ML-DFT-r2SCAN gives the tetragonal IrFe₄Ge (110) surface (space group I4̄2m) a surface energy of 1.88 J/m2.
ML-DFT-r2SCAN gives amorphous Mg70Si24La6 oxide (remark: a learned potential made the glass) an energy of formation per atom of -2.96 eV per atom.
ML-r²SCAN+rVV10 with HSE06 band edges gives Pm-3m ScAl3(110) on F-43m BP(110), fit 2 (remark: this method failed a lab check) a Schottky barrier Φ_n of 1.27 eV.
ML-r²SCAN+rVV10 with HSE06 band edges gives Mo(110) on PbWO4(101) (scheelite structure) a Schottky barrier Φ_n of 1.41 eV.
ML-DFT-r2SCAN gives amorphous zirconia with a CdSi₃ overlayer, with 4.5 interfacial O atoms per nm² (remark: a learned potential made the glass) an unrelaxed W_sep of 3.05 J/m2.
ML-HSEsol predicts that tetragonal Hg₃RbCl₃ (space group P4/mmm) has an electronic contribution to the dielectric constant of 4.41.
ML-DFT-r2SCAN predicts that CaCu7Zn5 (space group Imm2) has an enthalpy of formation of -0.12 eV per atom.
ML-r²SCAN+rVV10 with HSE06 band edges predicts that a S-on-Zn antisite defect in tetragonal ZnCdS₂ (space group I4̄2d) (remark: further charges may be stable) has an ε(0/-) − E_v of 1.89 eV.
ML-r²SCAN+rVV10 predicts that glassy (CaO)₀.₈₃₁(In₂O₃)₀.₀₉(Ga₂O₃)₀.₀₃₄(SiO₂)₀.₀₄₅ (remark: a learned potential made the glass) has a ΔE_form of -2.78 eV per atom.
ML-r²SCAN+rVV10 gives monoclinic Pd₂Mn₃ (space group C2/m) an enthalpy of formation of -0.39 eV per atom.
ML-DFT-r2SCAN predicts that the triclinic V₂ZrSrO₈ (111̄) surface (space group P1̄) has an ionization energy of 7.47 eV.
ML-DFT-r2SCAN predicts that PuNiB2 (space group Cmcm) has a predicted VBM–CBM gap of 0.00 eV.
ML-DFT-r2SCAN gives glassy Ge₀.₈₄Sc₀.₀₉Nb₀.₀₄Ti₀.₀₃O₁.₃₆₄N₀.₄₀₇ (remark: a learned potential made the glass) an energy of formation per atom of -1.86 eV per atom.
ML-DFT-r2SCAN predicts that tetragonal Zr₁₁Sb₅ (space group I422) (remark: without LO-TO splitting) has a highest Γ-point phonon frequency of 241 cm⁻¹.
ML-r²SCAN with HSE06's shift predicts that glassy (La₂O₃)₀.₆₆(Ta₂O₅)₀.₃₄ (remark: a learned potential made the glass; this method failed a lab check) has a predicted Tauc optical gap of 5.14 eV.
ML-DFT-r2SCAN predicts that tetragonal PdNi₂Nb₈Sb₄ (space group I4̄2m) has a modulus of elasticity in shear of 72 GPa.